Estimates for ideal, clean interfaces

1. P4/mmm FePt(001) on I-42m V3S(110): ML-r2SCAN+rVV10 separation work 3.99 J/m2
2. Fd-3m Ag2MoO4(111) on Fm-3m ScN(100): ML-r2SCAN+rVV10 separation work 1.08 J/m2
3. Fm-3m Cu(111) on Pm-3m Ti3AlC(111): ML-r2SCAN+rVV10 separation work 3.73 J/m2
4. P-421c Pd4Se(001) on P42/nmc HfO2(100): ML-r2SCAN+rVV10 (remark: this method failed a lab check: work of separation) separation work 1.51 J/m2
5. Cmcm HfTe5(010) on P63/mmc Ti3AlC2(0001): ML-r2SCAN+rVV10 separation work 2.34 J/m2
6. Fm-3m RbBr(110) on R-3m NaHF2(01-12): ML-r2SCAN+rVV10 separation work 0.27 J/m2
7. Pm-3m NdCd(100) on Pnma CoB(210): ML-r2SCAN+rVV10 separation work 3.7 J/m2
8. I-42d ZnSnAs2(110) on P-4m2 InGaAs2(112) [zincblende (110)]: ML-r2SCAN+rVV10 separation work 1.54 J/m2
9. Fm-3m DyH2(111) on Pnma YF3(111): ML-r2SCAN+rVV10 (remark: this method failed a lab check: work of separation) separation work 1.06 J/m2
10. Pt(001) bonded to VSi2(11−21) (C40 structure): ML-r2SCAN+rVV10 (remark: this method has passed no lab check, and failed one on pairs that react) ideal work of separation (W_sep) 4.82 J/m2
11. Pm-3m SrTl(110) on C2/m AlNbO4(001): ML-r2SCAN+rVV10 (remark: this method failed a lab check: work of separation) separation work 0.76 J/m2
12. Pmmn CuTe(001) on Fm-3m Fe3Al(110): ML-r2SCAN+rVV10 separation work 1.21 J/m2